// Ti2NO: ML-estimated Young's modulus E is 392 gigapascals
// C0.09N0.91Ti: ML-estimated Young's modulus E is 467 gigapascals
// CdCuGe: ML-estimated Young's modulus E is 93 gigapascals
// Nb3.4Ga0.6: ML-estimated Young's modulus E is 187 gigapascals